Estimates for ideal, clean interfaces

According to surrogate r2SCAN+rVV10, rhombohedral HgIn(01$\bar{1}$2) with a hexagonal PdTe(10$\bar{1}$0) overlayer has a work of separation of 1.12 J m-2.

At the surrogate r2SCAN+rVV10 level, rhombohedral NiS(02$\bar{2}$1) with a pyrite-type CuS$_2$(110) overlayer shows a work of separation of 0.98 J m-2.

At the surrogate r2SCAN+rVV10 level, Fm-3m Pd(110) on C2/m Sc2Si2O7(110) (remark: this method failed a lab check: work of separation) shows a work of separation of 1.02 J m-2.

At the surrogate r2SCAN+rVV10 level, cubic RbBr(100) with a pyrochlore La$_2$Sn$_2$O$_7$(100) overlayer shows a work of separation of 0.63 J m-2.

According to surrogate r2SCAN+rVV10, Fm-3m Pd(111) on P63/mmc TaS2(0001) has a work of separation of 1.8 J m-2.

At the surrogate r2SCAN+rVV10 level, tetragonal AgYTe$_2$(001) with a rhombohedral BaTiF$_6$(10$\bar{1}$0) overlayer shows a work of separation of 0.62 J m-2.

According to surrogate r2SCAN+rVV10, hexagonal WSe$_2$(0001) with an orthorhombic BaGeO$_3$(001) overlayer has a work of separation of 0.35 J m-2.

According to surrogate r2SCAN+rVV10, Ta(110) on TaSi2(0001) (C40 structure) (remark: this method has passed no lab check, and failed one on pairs that react) has a work of separation of 5.26 J m-2.

At the surrogate r2SCAN+rVV10 level, tetragonal La$_2$O$_2$Te(101) with a cubic LaH$_2$(111) overlayer (remark: this method failed a lab check: work of separation) shows a work of separation of 0.68 J m-2.

According to surrogate r2SCAN+rVV10, rhombohedral PdCoO$_2$(0001) with a WC-type ZrTe(10$\bar{1}$1) overlayer has a work of separation of 5.01 J m-2.

At the surrogate r2SCAN+rVV10 level, rhombohedral Bi$_2$Te$_3$(0001) with a bcc Mo(100) overlayer (remark: this method failed a lab check: work of separation) shows a work of separation of 2.51 J m-2.

At the surrogate r2SCAN+rVV10 level, tetragonal Ca$_3$BN$_3$(110) with a cubic ZrRu(110) overlayer (remark: this method failed a lab check: work of separation) shows a work of separation of 1.8 J m-2.

According to surrogate r2SCAN+rVV10, hexagonal MnBi(10$\bar{1}$0) with a tetragonal CuAl$_2$(211) overlayer has a work of separation of 1.27 J m-2.

According to surrogate r2SCAN+rVV10, I4/mcm Ta5Si3(101) on P63mc AlN(11-20) (remark: this method failed a lab check: work of separation) has a work of separation of 2.84 J m-2.

At the surrogate r2SCAN+rVV10 level, rhombohedral Y$_2$C(10$\bar{1}$4) with a tetragonal CuMnAs(100) overlayer shows a work of separation of 2.13 J m-2.

According to surrogate r2SCAN+rVV10, hexagonal MgB$_2$(10$\bar{1}$0) with an orthorhombic W$_2$C(101) overlayer has a work of separation of 5.81 J m-2.

According to surrogate r2SCAN+rVV10, tetragonal CrO$_2$(110) with a B2 ErMg(110) overlayer has a work of separation of 4.6 J m-2.

According to surrogate r2SCAN+rVV10, fcc Cu(100) with a C49 ZrSi$_2$(001) overlayer has a work of separation of 2.89 J m-2.

According to surrogate r2SCAN+rVV10, the Ni(111)–monoclinic tungsten trioxide-structured WO$_3$(001) interface (remark: this method failed a lab check: a work of adhesion's change between two substrates) has a work of separation of 0.95 J m-2.

At the surrogate r2SCAN+rVV10 level, α-NdB$_3$O$_6$(10$\bar{1}$) with a hexagonal WN(10$\bar{1}$0) overlayer (remark: this method failed a lab check: work of separation) shows a work of separation of 0.69 J m-2.

According to surrogate r2SCAN+rVV10, rhombohedral RbIO$_3$(11$\bar{2}$0) with an orthorhombic Zn$_2$SnO$_4$(100) [spinel (110)] overlayer has a work of separation of 1.01 J m-2.

According to surrogate r2SCAN+rVV10, cubic TlBr(110) with a cubic CdTe(110) overlayer has a work of separation of 0.27 J m-2.

According to surrogate r2SCAN+rVV10, Pnma IrGe(011) on Pm-3m TiRu(110) has a work of separation of 4.02 J m-2.

At the surrogate r2SCAN+rVV10 level, hexagonal Hf(10$\bar{1}$0) with a fcc Al(100) overlayer shows a work of separation of 3.24 J m-2.